Surrogate-model predictions

{"compound": "YF3", "space_group": "Pnma", "system": "Br_F bound to a nearest-neighbour F vacancy, q = +3, orthorhombic", "method": "ML-predicted HSE06", "energy barrier for diffusion (excluding formation) [eV]": 1.39}
{"compound": "BAs", "space_group": "F-43m", "system": "Ni interstitial, q = +2, zinc-blende", "method": "surrogate HSE06", "migration barrier [eV]": 1.77}